A fitted model's guesses for possibly hypothetical materials.

* non-crystalline Y₁₈.₄Si₁₆.₂Al₂.₂O₆₃.₂: ML-DFT (r2SCAN) (remark: a learned potential made the glass) estimated band gap including tail states 4.60 eV
* titanium(IV) nitride in I4̄3d, Nᵢ defect: ML-hybrid DFT (HSE06) (remark: further charges may be stable) E(1+/0) - E_VBM 0.50 eV
* C2/m SrBi2O4(100) on P-3m1 Tm2O2S(0001), fit 2: ML-r2SCAN+rVV10 with HSE06 band edges (remark: 4f levels left out) band offset VBM(film) − VBM(substrate) -0.39 eV
* Sc₄TlN₅ in C2/m: ML-r2SCAN+rVV10 ΔHf -1.59 eV atom⁻¹